Estimates for ideal, clean interfaces

| compound | method | remark | work of separation [J/m²] |
|---|---|---|---|
| monoclinic CoGe (001)/hexagonal TaB₂ (0001) junction | ML-estimated r2SCAN+rVV10 | - | 4.33 |
| tetragonal CoPt (100)/cubic LaPt₂ (111) junction | ML-estimated r2SCAN+rVV10 | - | 3.73 |
| antiperovskite Na₃OCl (110)/tetragonal HfO₂ (101) junction | ML-estimated r2SCAN+rVV10 | - | 0.53 |
| P42/ncm AuI(001) on R-3m Sb2Te2Se(0001) | ML-estimated r2SCAN+rVV10 | - | 0.22 |
| Hf (0001)/YSi (111) (CrB type) | ML-estimated r2SCAN+rVV10 | this method has passed no lab check, and failed one on pairs that react | 2.76 |
| tetragonal Ta₂B (101)/SnSe (111) (Cmcm) junction | ML-estimated r2SCAN+rVV10 | this method failed a lab check: work of separation | 2.89 |
| hexagonal TaB₂ (10-11)/C15 PrMg₂ (110) junction | ML-estimated r2SCAN+rVV10 | - | 2.76 |
| L12 Ni₃Si (110)/trigonal BaMg₂As₂ (0001) junction | ML-estimated r2SCAN+rVV10 | this method failed a lab check: work of separation | 2.33 |
| trigonal Sc₂C (01-11)/cubic GaN (110) junction | ML-estimated r2SCAN+rVV10 | this method failed a lab check: work of separation | 2.78 |
| orthorhombic CaTiO₃ (001)/perovskite CaSnO₃ (001) junction | ML-estimated r2SCAN+rVV10 | - | 2.99 |
| cubic SrO (100)/monoclinic Zn₂V₂O₇ (110) junction | ML-estimated r2SCAN+rVV10 | - | 0.59 |
| CsCl-type TbZn (100)/cubic YPt₃ (100) junction | ML-estimated r2SCAN+rVV10 | - | 4.41 |
| cubic PbS (110)/hexagonal LiO (11-20) junction | ML-estimated r2SCAN+rVV10 | - | 0.76 |
| β-Mn-type Mo₃Al₂C (110)/cubic V₃Sb (110) junction | ML-estimated r2SCAN+rVV10 | - | 5.45 |
| orthorhombic Zr₃AlN (021)/orthorhombic CrB (010) junction | ML-estimated r2SCAN+rVV10 | - | 5.06 |
| tetragonal Mn₂Au (001)/post-perovskite CaPtO₃ (001) junction | ML-estimated r2SCAN+rVV10 | this method failed a lab check: work of separation | 2.72 |
| fcc Pt (100)/antiperovskite Ti₃InN (100) junction | ML-estimated r2SCAN+rVV10 | - | 5.18 |
| rhombohedral PdCoO₂ (01-15)/rhombohedral CuRhO₂ (10-14) junction | ML-estimated r2SCAN+rVV10 | this method failed a lab check: work of separation | 2.02 |
| cubic HoTe (100)/cubic ZnGa₂O₄ (100) junction | ML-estimated r2SCAN+rVV10 | this method failed a lab check: work of separation | 2.32 |
| bcc Li (100)/fcc Ag (100) junction | ML-estimated r2SCAN+rVV10 | - | 1.79 |
| orthorhombic AlGaN₂ (100) [wurtzite (11-20)]/cubic Cu₃VS₄ (110) junction | ML-estimated r2SCAN+rVV10 | - | 1.05 |
| tetragonal Nb₅Se₄ (110)/tetragonal HfO₂ (001) junction | ML-estimated r2SCAN+rVV10 | this method failed a lab check: work of separation | 1.13 |
| fcc Ag (111)/orthorhombic Nb₂C (100) junction | ML-estimated r2SCAN+rVV10 | - | 2.53 |
| hexagonal V₂AlC (0001)/rhombohedral Ti₂O₃ (0001) junction | ML-estimated r2SCAN+rVV10 | - | 3.2 |
| Pm-3m VRh3(100) on I-42m Cu2CdGeSe4(001) | ML-estimated r2SCAN+rVV10 | this method failed a lab check: work of separation | 2.48 |
| P42/nmc Nb4O5(100) on Pnma SrNbO3(100) | ML-estimated r2SCAN+rVV10 | - | 2.67 |
| D03 Fe₃Al (100)/fcc Al (110) junction | ML-estimated r2SCAN+rVV10 | - | 3.62 |
| cubic YPt₃ (100)/cubic ZnSe (100) junction | ML-estimated r2SCAN+rVV10 | this method failed a lab check: work of separation | 2.21 |
| Pb(111) on CaO(110) (rock salt structure) | ML-estimated r2SCAN+rVV10 | this method failed a lab check: a work of adhesion's change between two substrates | 0.92 |
| hexagonal Cr₂AlC (0001)/hexagonal YB₂ (11-20) junction | ML-estimated r2SCAN+rVV10 | - | 3.73 |
| orthorhombic Cu₂GeTe₃ (010)/tetragonal HfSiS (001) junction | ML-estimated r2SCAN+rVV10 | - | 0.31 |
| cubic PdCu₃ (110)/rock-salt HgPo (110) junction | ML-estimated r2SCAN+rVV10 | - | 2.33 |